Surrogate-model predictions

Within ML-HSE06, Se occupying one Ge site with the Li interstitial as its nearest neighbour in SiGe, ordered as zinc blende (the real alloy is random) (remark: shallow levels aren't counted) is found to have a location of ε(+3/+1) above the valence band edge of 0.21 eV.
Within ML-HSE06, B at a site normally held by Al and Sr substituting for Al side by side in wurtzite AlN (P63mc) (remark: shallow levels aren't counted) is found to have a +2/+1 charge-state transition energy above the VBM of 0.08 eV.
The 1NN complex of a single Sc atom replacing Hf with Fe on the Hf sublattice in monoclinic HfO2 was studied in estimated HSE06, where its binding energy (positive if they attract) (Fe_Hf(0) + Sc_Hf(-1) → Fe_Hf–Sc_Hf(-1)) equals 0.14 eV.
Within ML-HSE06, the F-on-O substitution immediately neighbouring an extra Mn atom between lattice sites in monoclinic ZrO2 is found to have an energy gain upon F_O(+1) + Mn_i(+1) → F_O–Mn_i(+2) of -0.13 eV.
Within surrogate HSE06, Sc on B's site next to a vacancy of N in BN (F-43m) is found to have a pair binding energy (Sc_B(0) + v_N(+3) → Sc_B–v_N(+3)) of 2.26 eV.
Within surrogate HSE06, Ni migration by the interstitial mechanism in GaN (P63mc) (wurtzite, charge +1) is found to have an energy barrier for diffusion (excluding formation) of 0.83 eV.
A nearest-neighbor pair of a Fe interstitial and an extra, interstitial C atom in diamond cubic Si was studied in ML-estimated HSE06, where its binding energy (positive if they attract) (between neutral defects) equals 1.5 eV.
Lu on Mg's site next to interstitial O in rock-salt MgO was studied in estimated HSE06, where its pair binding energy at total charge -1 equals 1.54 eV.